Values estimated by a neural network for known or invented materials (not simulated directly)

Calculations on the fluorite-type SrF2(111)/Zn(0001) interface with ML-r2SCAN+rVV10 with HSE06 band edges yield an electron barrier of 3.39 eV. With ML-r²SCAN, we obtain for a (201)-oriented surface of BeZnS2 (P4_12_12, no. 92) a surface energy of 0.53 J/m2. With ML-r²SCAN, we obtain for a (001)-oriented surface of AlAu2Ba (Pnma, no. 62) a work function of 3.05 eV. Calculations on a ZrS3(001) (P2_1/m)/Gd2O3(110) (Ia-3) junction, lattice match 2 with ML-r2SCAN+rVV10 with HSE06 band edges (remark: 4f levels left out) yield a valence offset (film less substrate) of -0.61 eV. With ML-r2SCAN+rVV10 with HSE06 band edges, we obtain for SnSe(010) (Cmcm) covered by ZrSi2(010) (Cmcm) (remark: this method failed a lab check) an electron barrier of -0.09 eV. With ML-r²SCAN, we obtain for the (01-1) surface of Sc2Ta2AlCrO12 (P1) a surface energy of 1.00 J/m2. Calculations on monolayer SnS on Pt3Sn(111) with ML-r2SCAN+rVV10 with HSE06 band edges (remark: this method failed a lab check) yield an electron barrier of 1.07 eV. With ML-r2SCAN with HSE06's shift, we obtain for amorphous Zr0.82Y0.09La0.09O1.91 (remark: a learned potential made the glass; this method failed a lab check) an estimated Tauc gap of 5.15 eV.